Estimated by a model fitted to DFT

When B2 TbMg (110) grown on rhombohedral Cs₂O (10-14) is calculated with estimated r2SCAN+rVV10 (remark: this method failed a lab check: work of separation), the ideal work of separation (W_sep) is 1.04 J/m².

When hexagonal LaZn₅ (0001) grown on hexagonal SrIn₂P₂ (0001) is calculated with estimated r2SCAN+rVV10 (remark: this method failed a lab check: work of separation), the ideal work of separation (W_sep) is 2 J/m².

We ran estimated r2SCAN+rVV10 on hexagonal Ho (0001) grown on tetragonal LaOF (101) (remark: this method failed a lab check: work of separation) and found that its ideal work of separation (W_sep) is 1.24 J/m².

When hexagonal BaAg₅ (0001) grown on hexagonal NdGa₂ (10-11) is calculated with estimated r2SCAN+rVV10, the ideal work of separation (W_sep) is 1.8 J/m².

When hexagonal Ti (0001) grown on hexagonal Al₅C₃N (0001) is calculated with estimated r2SCAN+rVV10 (remark: this method failed a lab check: work of separation), the ideal work of separation (W_sep) is 2.11 J/m².

We ran estimated r2SCAN+rVV10 on trigonal SiO₂ (01-11) grown on tetragonal CdSnP₂ (110) and found that its ideal work of separation (W_sep) is 0.93 J/m².

When Ni (001) deposited on MoO₃ (100) is calculated with estimated r2SCAN+rVV10 (remark: this method failed a lab check: a work of adhesion's change between two substrates), the separation work is 1.65 J/m².

We ran estimated r2SCAN+rVV10 on CaCu5-type ThIr₅ (0001) grown on hexagonal NbSi₂ (10-10) and found that its ideal work of separation (W_sep) is 5.51 J/m².